About these data: all values are estimated by a machine-learned model of the named method and are neither calculated nor measured. Some random noise has been added.

Density functional theory with estimated r2SCAN puts the bulk-to-interface segregation energy for an interstitial Co atom in the interfacial region of amorphous Y0.6B0.4O1.5/Si(001) (remark: an idealized interface; a learned potential made the glass) at -0.2 eV.
Evaluating the binding energy (cost of moving the two defects far apart, all species neutral) for an interstitial Al atom with the Co interstitial as its nearest neighbour in MgO with estimated HSE06 gives about 3.6 eV.
We consider a defect pair in SnO2 with one S atom in place of a host O atom next to one Zr atom in an interstitial position, for which the estimated HSE06 binding energy (neutral pair relative to its separate neutral parts, positive if bound) is about 0.26 eV.
The estimated HSE06 functional places the incremental binding energy (separate cluster and interstitial minus the combined complex, all neutral) for the complex formed when the Cl interstitial joins the vacancy-dopant cluster Sb4V in Si at about 1.0 eV.
For the stepwise interstitial binding energy of germanium containing the H_i defect attached to the vacancy-dopant cluster Mg2V (remark: all defects neutral), estimated HSE06 yields 1.54 eV.
For the Ga vacancy in GaP (F-43m) after capturing Nb at an interstitial site, we find the estimated HSE06 pair binding energy (neutral charge states, negative if unbound) to be 5.3 eV.
